Estimated by a model fitted to DFT

Task: estimate the ML-HSE06 result for La occupying one Hf site next to a vacant Hf site in monoclinic HfO2.
Answer: binding energy (positive if they attract) (La_Hf(-1) + v_Hf(+1) → La_Hf–v_Hf(0)) 1.34 eV

Q: What does estimated HSE06 give for one W atom in place of a host Ga atom next to one N atom in place of a host As atom in zinc-blende GaAs?
A: The energy lowering upon pairing, N_As(0) + W_Ga(0) → N_As–W_Ga(0) is 0.54 eV.

Q: What does ML-estimated HSE06 give for an extra, interstitial O atom beside a F_Se substitution in bulk 2H-WSe2?
A: The pair binding energy at total charge +1 is 0.67 eV.

Q: What does ML-estimated HSE give for the complex formed by a Ti substitutional on C and a vanadium substitutional on Si in 4H-silicon carbide [P6₃mc]?
A: The binding energy (positive if they attract) (Ti_C(0) + vanadium_Si(+1) → Ti_C–vanadium_Si(+1)) is 1.1 eV.

Q: What does estimated HSE06 give for an As_C substitution next to a Cu atom at an interstitial site in diamond?
A: The complex binding energy for total charge +1 is 0.18 eV.

Q: What does ML-estimated HSE06 give for a complex of a C atom occupying a N site and interstitial Fe in α-GaN?
A: The complex binding energy for total charge +2 is 1.81 eV.

Q: What does ML-predicted HSE06 give for a single F interstitial and an extra Cu atom between lattice sites side by side in alpha-Al2O3 [R-3c]?
A: The binding energy (positive if they attract) (between neutral defects) is 6.66 eV.

Task: estimate the ML-HSE06 result for I on P's site next to interstitial Cl in zinc-blende GaP.
Answer: binding energy of the complex formed via I_P(+2) + Cl_i(-1) → I_P–Cl_i(+1) 1 eV

Q: What does ML-estimated HSE06 give for the Li_In-Sr_In complex in ZB InP?
A: The binding energy (positive if they attract) (Li_In(-2) + Sr_In(-1) → Li_In–Sr_In(-3)) is -0.46 eV.

Q: What does ML-predicted HSE06 give for the Mg_Hf-S_O pair in Hf0.5Zr0.5O2 in hafnia's polar orthorhombic form, with Hf and Zr in alternate (001) planes?
A: The charge-neutral pair binding energy is 3.77 eV.

Task: estimate the ML-predicted HSE06 result for the Si_i-Si_i pair in diamond cubic Si [Fd-3m].
Answer: binding energy at E_F = the valence band's top 1.39 eV

Task: estimate the estimated HSE06 result for the Sr_Hf-Y_Si pair in hafnon, HfSiO4.
Answer: binding energy associated with Sr_Hf(-2) + Y_Si(-1) → Sr_Hf–Y_Si(-3) -0.59 eV